Surrogate-model predictions

I4/mmm TiGa3(112) on Im-3m K(100)
functional: surrogate r2SCAN+rVV10
separation work: 0.86 J/m²

Cmcm CrB(021) on P-3m1 HfS2(0001)
functional: surrogate r2SCAN+rVV10
remark: this method failed a lab check: work of separation
separation work: 1.98 J/m²

orthorhombic ZrPtGe (001)/cubic GaAs (111)A interface
functional: surrogate r2SCAN+rVV10
remark: this method failed a lab check: work of separation
separation work: 2.12 J/m²

hexagonal Nb$_{4}$AlC$_{3}$ (0001)/hexagonal Zr (10$\bar{1}$1) interface
functional: surrogate r2SCAN+rVV10
separation work: 4.04 J/m²